Surrogate-model predictions

[ML-HSE06] wurtzite BeO, Ag on Be's site next to a vacancy of Be: binding energy for E_F pinned at the valence band's top = 0.87 eV
[estimated HSE06] rock-salt MgO, nearest-neighbour configuration of substitutional F on the O site and a single Y atom replacing Mg: binding energy (attraction positive) for F_O(+1) + Y_Mg(0) → F_O–Y_Mg(+1) = 0.19 eV
[surrogate HSE06] zinc-blende GaAs, Lu at a site normally held by Ga as a nearest neighbour of substitutional O on the As site: binding energy (attraction positive) for Lu_Ga(0) + O_As(-1) → Lu_Ga–O_As(-1) = 1.06 eV
[estimated HSE06] alpha-SnO in P4/nmm, La_Sn-Mg_Sn pair: binding energy (positive if they attract) (La_Sn(-1) + Mg_Sn(0) → La_Sn–Mg_Sn(-1)) = 0.56 eV